Estimated by a model fitted to DFT

R-3m B13C2(01-12) on Fm-3m Co2MnGa(110)
functional: surrogate r2SCAN+rVV10
interface separation energy: 3.8 J/m2

P-6m2 WC(11-20) on P4/nmm AcOCl(001)
functional: surrogate r2SCAN+rVV10
remark: this method failed a lab check: work of separation
interface separation energy: 0.67 J/m2